Estimates for ideal, clean interfaces

crystal; theory; interfacial work of separation [J m-2]
cubic NaI(110) deposited on monoclinic Sr2B2O5(001); surrogate r2SCAN+rVV10; 0.46
cubic V(111) deposited on orthorhombic Cu3Al(001); surrogate r2SCAN+rVV10; 3.35
cubic Bi2Ru2O7(100) deposited on cubic Bi2Ir2O7(100); surrogate r2SCAN+rVV10; 3.02
Im-3m Li(110) on I-42m V3S(110); surrogate r2SCAN+rVV10; 1.62